Surrogate-model predictions

ML-predicted r²SCAN+rVV10 gives I4/mcm Hf2Ge(112) on P-3m1 Co2AlSi2(0001) a work of separation (WoS) of 3.25 J/m².